Machine-learning estimates, not calculations

We ran estimated HSE06 on Ti on the Ge site paired with a F_i interstitial in diamond-cubic Ge (Fd-3m) and found that its complex binding energy, Ti_Ge(0) + F_i(-1) → Ti_Ge–F_i(-1) is 0.5 eV.
When the Te_O-C_i pair in α-SnO (P4/nmm) is calculated with estimated HSE06, the binding energy (positive if they attract) (Te_O(0) + C_i(+2) → Te_O–C_i(+2)) is 0.25 eV.
When an extra Cl atom between lattice sites immediately neighbouring Na at an interstitial site in B4 ZnO is calculated with surrogate HSE06, the complex binding energy, Cl_i(+1) + Na_i(+1) → Cl_i–Na_i(+2) is -0.25 eV.
We ran estimated HSE06 on the nearest-neighbour pair of substitutional La on the Zn site and the Sn_Zn substitutional defect in InGaZnO4 (P2/m) (an ordered alloy) and found that its charge-neutral pair binding energy is -0.16 eV.